Surrogate-model predictions for materials that may not exist (not simulated directly)

With ML-DFT-r2SCAN, we obtain for Te12PtBi3 in P4/mmm an interband ε2 (0.5 eV) of 128.

Calculations on Nd₂SiS₅ in Pbam, orthorhombic with ML-r2SCAN shifted to the HSE06 gap (remark: 4f levels left out) yield a predicted onset above band gap of 0.52 eV.